Surrogate-model predictions

Task: estimate the estimated HSE06 result for the Li_Cu-Si_Cu complex in cuprite (Cu2O).
Answer: pair binding energy (Li_Cu(0) + Si_Cu(-1) → Li_Cu–Si_Cu(-1)) 0.1 eV

Q: What does estimated HSE06 give for a single Sn atom replacing Si immediately neighbouring Sc at a site normally held by Si in 4H-SiC?
A: The association energy for Sc_Si(0) + Sn_Si(0) → Sc_Si–Sn_Si(0) is -0.05 eV.